Estimates, from a fitted model

# ML-estimated Debye temperature θ_D [K]; ML-estimated highest phonon frequency [THz]; ML-estimated temperature of fusion [K]
NiGaDy, 280, 6.8, 1400
Zn8Co0.2Cu4.8, 404, 8.0, 1019
GaF2.4Cl0.6, 373, 19, 997
CoTbPO, 382, 16, 1834
AuLuN2, 266, 23, 1750
Ce0.94Sm0.06In7Pt2, 194, 5.5, 1246
Co2RbAs2, 251, 9.2, 1316
ZrTaGd, 206, 5.1, 1810
In4Pd, 186, 5.1, 616
GdNdSSeO, 271, 13, 1917
Nb2Te, 279, 7.1, 1954
Pd5SrAs3, 238, 7.0, 1289
CuRbSiTe3, 163, 12, 889
W0.95Zr0.05, 360, 8.2, 3405
SrMn3N3O12, 360, 42, 880
Ni2DyAl, 308, 9.3, 1471
Mn3Ir0.18Zn0.82P, 390, 13, 1342
Ru3IBr10, 134, 9.1, 556
P4332 O2Pd3Ga, 276, 16, 1312
LaPt2P1.53Si0.47, 275, 14, 1768
KO10, 242, 43, 363
ZrMg3, 385, 7.9, 1173
Co2MoBr9, 131, 9.3, 541
LaCu0.97Sb1.9P0.1, 236, 5.9, 1428
F2, 157, 33, 78.0
Mn2Zr4O, 307, 14, 1728
Ho5AgAl3, 247, 8.0, 1313
ZnNa, 208, 6.0, 537
Al6ScSm2, 424, 10, 1646
K2FeS2O8, 382, 35, 992
Bi2Ni2CrSr, 205, 7.7, 1172
Nb0.8Ti0.2, 265, 6.7, 2151